# Approximate values from a learned model for known or invented materials (not simulated directly)

* Rh(001) on LaInO3(001) (orthorhombic perovskite structure): ML-r²SCAN+rVV10 (remark: this method failed a lab check) ideal work of separation (W_sep) 2.17 J/m^2
* monoclinic O8TiZr3 in P21, no. 4: ML-r²SCAN+rVV10 shear modulus of elasticity 81 GPa
* NiSi2/ZnO(000-1) stack: ML-r²SCAN with HSE06 band edges (remark: this method failed a lab check) n-type Schottky barrier -0.07 eV
* rhombohedral Ge3Ir5(0001) surface in R-3m, no. 166: ML-r²SCAN electron work function 5.08 eV
* orthorhombic BaFe3O12V3 in Imma, no. 74: ML-r²SCAN+U electron effective mass 10.1 mₑ
* orthorhombic AlO4P in Cmcm, no. 63, Co interstitial (Co_i): an ML model of the study of a defect (r²SCAN, against HSE06's band edges, with one trapped carrier's self-interaction removed) (remark: further charges may be stable) defect formation enthalpy at mid-gap EF under the growth conditions most favourable to the defect 3.32 eV
* monoclinic KLaO12P4(001) surface in P21, no. 4, from the bulk band edges: ML-HSE06 ionisation energy 9.51 eV
* Yb/β-Ga2O3(010) stack: ML-r²SCAN interface energy per unit area -5.17 J/m^2
* aluminum containing dissolved lithium at 550 kelvin: ML-r²SCAN ΔG_seg at grain boundaries -0.22 eV
* monoclinic AcGaHfO5 in C2/c, no. 15, Si at the Ga position (Si_Ga), growth conditions most conducive to defect formation: ML-r²SCAN with HSE06 band edges (remark: further charges may be stable) defect formation enthalpy with the Fermi energy at midgap -0.74 eV
* trigonal F18HgRh3Zn2 in P-3c1, no. 165: ML-r²SCAN estimated bandgap 0.00 eV
* orthorhombic Al42Hf7Mo9Si in Cmme, no. 67: ML-r²SCAN shear modulus of elasticity 104 GPa
* tetragonal FeIn8Li2(102) surface in P4/mmm, no. 123: ML-r²SCAN specific surface energy 0.56 J/m^2
* orthorhombic Ce3O16Zr5(130) surface in C222, no. 21: ML-r²SCAN specific surface energy 1.17 J/m^2
* monoclinic K2MgNpTe4 in P2/m, no. 10: ML-r²SCAN+rVV10 electron effective mass 7.6 mₑ
* rhombohedral ErMg2Pd8Sc6Y3 in R3m, no. 160, neutral vacancy on the Pd sublattice (V_Pd), Pd-rich: ML-r²SCAN defect formation energy 1.92 eV
* KZnNbO4 in Pmm2: ML-r²SCANh static dielectric constant κ 10.1
* Ag3Sn on amorphous HfSiO4: ML-r²SCAN (remark: a learned potential made the glass) unrelaxed W_sep 0.24 J/m^2
* Ni2P/CdS(000-1) stack: ML-r²SCAN with HSE06 band edges (remark: this method failed a lab check) n-type Schottky barrier 0.43 eV
* rhombohedral C5TaY4(0001) surface in R-3m, no. 166: ML-r²SCAN electron work function 3.45 eV
* TaCuO4 in P21/c, (001) surface, from the bulk band edges: ML-r²SCAN+U ionisation energy 7.39 eV
* crystalline W3Ti gate electrode on Al2O3, with 2 interfacial O atoms per nm²: ML-r²SCAN (remark: a learned potential made the glass; this method failed a lab check) Φm,eff 4.19 eV
* rhombohedral BaCa3S3Se in R3m, no. 160, neutral vacancy on the Se sublattice (V_Se), Se-rich: ML-r²SCAN defect formation energy 5.00 eV
* Th2Ni2Pt3 in C2/m: ML-r²SCAN estimated bandgap 0.00 eV
* HfMoP in P-62m: ML-r²SCAN room-temperature resistivity 45.6 micro-ohm cm
* orthorhombic Fe2Nb6PdSc7 in I212121, no. 24: ML-r²SCAN, quasi-harmonic to first order r²SCAN orientation-averaged coefficient of linear thermal expansion at 300 K 8.7 ppm/K
* pyrite-type MgO2, H interstitial (H_i): ML-HSE06 (remark: further charges may be stable) transition level ε(0/1−) measured from the VBM 2.07 eV
* monoclinic MnO8Sr2V3 in C2/m, no. 12: ML-HSE06 high-frequency dielectric constant 4.81
* hexagonal Cu9SnU in P-6m2, no. 187: ML-r²SCAN plasma energy ħω_p 3.25 eV
* Fm-3m NiSi2(110) on Fm-3m KI(110): ML-r²SCAN+rVV10 (remark: this method failed a lab check) separation work 0.31 J/m^2
* IrSn2/6H-SiC(000-1) stack: ML-r²SCAN with HSE06 band edges (remark: this method failed a lab check) n-type Schottky barrier 1.24 eV
* Sr3Al8Si4PdRu in P3m1: ML-r²SCAN plasma energy ħω_p 3.23 eV